K$_7$La$_{14}$Ta$_8$GaO$_{45}$ (No. 2) by ML-r²SCAN, quasi-harmonic to first order → mean linear thermal expansion coefficient at 300 K from r2SCAN 9.2 10⁻⁶/K
Y2CdN (Pmmn) by ML-r²SCAN, quasi-harmonic to first order → mean linear thermal expansion coefficient at 300 K from r2SCAN 10.9 10⁻⁶/K
BeCu2SiAs3Se (P21/c) by ML-r²SCAN+rVV10 → average linear thermal expansivity at T = 300 K 8.1 10⁻⁶/K
AgCd2InS4 (Pmn21) by ML-r²SCAN → average linear thermal expansivity at T = 300 K 4.6 10⁻⁶/K
Sc$_4$FeB$_4$MoRu$_{10}$ (No. 127) by ML-r²SCAN, quasi-harmonic to first order → mean linear thermal expansion coefficient at 300 K from r2SCAN 7.5 10⁻⁶/K
GdY7O12 (I212121) by ML-r²SCAN → average linear thermal expansivity at T = 300 K 6.6 10⁻⁶/K
Y$_3$TlC (No. 221) by ML-r²SCAN, quasi-harmonic to first order → mean linear thermal expansion coefficient at 300 K from r2SCAN 8.3 10⁻⁶/K
Hf$_2$Bi (No. 139) by ML-r²SCAN → average linear thermal expansivity at T = 300 K 9.4 10⁻⁶/K
C$_5$H$_7$Cl$_3$N$_2$O (No. 14) by ML-r²SCAN+rVV10, quasi-harmonic to first order → mean linear thermal expansion coefficient at 300 K from r2SCAN 24.1 10⁻⁶/K
Nb5ZnSn3 (R-3m) by ML-r²SCAN, quasi-harmonic to first order → mean linear thermal expansion coefficient at 300 K from r2SCAN 8.3 10⁻⁶/K
Bi$_{15}$Mg$_{32}$CrO$_{72}$ (No. 143) by ML-r²SCAN → average linear thermal expansivity at T = 300 K 8.1 10⁻⁶/K
Zr$_{16}$Nb$_8$C$_{21}$S$_3$ (No. 189) by ML-r²SCAN, quasi-harmonic to first order → mean linear thermal expansion coefficient at 300 K from r2SCAN 6.2 10⁻⁶/K
Ta$_3$GaN (No. 64) by ML-r²SCAN → average linear thermal expansivity at T = 300 K 6.6 10⁻⁶/K
Sr$_8$Nb$_4$Ru$_2$N (No. 10) by ML-r²SCAN → average linear thermal expansivity at T = 300 K 13.3 10⁻⁶/K
Ti$_2$V$_2$C$_3$ (No. 12) by ML-r²SCAN → average linear thermal expansivity at T = 300 K 5.3 10⁻⁶/K
Ag16B3 (C2/c) by ML-r²SCAN, quasi-harmonic to first order → mean linear thermal expansion coefficient at 300 K from r2SCAN 19.3 10⁻⁶/K
ordered Sr$_{0.6}$Ca$_{0.4}$O (No. 166) by ML-r²SCAN, quasi-harmonic to first order → mean linear thermal expansion coefficient at 300 K from r2SCAN 12.7 10⁻⁶/K
SrZr$_2$O$_5$ (No. 14) by ML-r²SCAN, quasi-harmonic to first order → mean linear thermal expansion coefficient at 300 K from r2SCAN 8.2 10⁻⁶/K
NaBaGaS$_3$ (No. 62) by ML-r²SCAN+rVV10 → average linear thermal expansivity at T = 300 K 19.4 10⁻⁶/K
TiOs$_3$B$_8$ (No. 191) by ML-r²SCAN, quasi-harmonic to first order → mean linear thermal expansion coefficient at 300 K from r2SCAN 5.5 10⁻⁶/K
WZr$_3$N$_4$ (No. 221) by ML-r²SCAN, quasi-harmonic to first order → mean linear thermal expansion coefficient at 300 K from r2SCAN 7.6 10⁻⁶/K
GdThCo8GaSi (Cmm2) by ML-r²SCAN → average linear thermal expansivity at T = 300 K 11.7 10⁻⁶/K
BeIrAlO4 (R3) by ML-r²SCAN, quasi-harmonic to first order → mean linear thermal expansion coefficient at 300 K from r2SCAN 4.3 10⁻⁶/K
Al2ZnSiGe3Te10 (P-1) by ML-r²SCAN+rVV10, quasi-harmonic to first order → mean linear thermal expansion coefficient at 300 K from r2SCAN 11.0 10⁻⁶/K